FeCoF6 [P-42m, #111] by ML-DFT-HSE06 -> optical dielectric constant 2.7
TcMg2NaN4 [Pmn21, #31] by ML-DFT-r2SCAN -> enthalpy of formation -0.6 eV per atom
Ti5Te4/Ge (111) by ML-r2SCAN with HSE06 band edges (remark: this method failed a lab check) -> n-type barrier height 0.6 eV
Cs3K3HgCl8 [R-3m] by ML-DFT-r2SCAN -> effective mass of electrons 0.8 m_e
CdCs2Ge [Cmcm, #63] by ML-DFT-r2SCAN -> G-modulus 6 GPa
glassy Mo48Al6B31N15 (density 3.049 g/cm³) by ML-r2SCAN+rVV10 (remark: a learned potential made the glass) -> elastic modulus 397 GPa
Zr4IrCu3 [R-3m] by ML-DFT-r2SCAN -> predicted energy gap 0.0 eV
glassy Sb42Te33S25 by ML-r2SCAN+rVV10 (remark: a learned potential made the glass) -> per-atom formation energy -0.1 eV per atom
WTlAsO6 [P1, #1] by ML-DFT-PBEsol -> K_0 53 GPa
(10-11)-oriented hexagonal Nb5Ge3 surface by ML-DFT-PBEsol -> surface energy 2.1 J m-2
cubic YB6 (110)/hexagonal InGaO3 (0001) interface, lattice match 2 by ML-r2SCAN+rVV10 (remark: this method failed a lab check) -> work of separation per unit area 2.3 J m-2
cubic GaP (110) grown on tetragonal HgCdTe2 (112) [zincblende (110)] by ML-r2SCAN+rVV10 with HSE06 band edges -> valence band discontinuity ΔE_v (positive if higher in GaP) -0.2 eV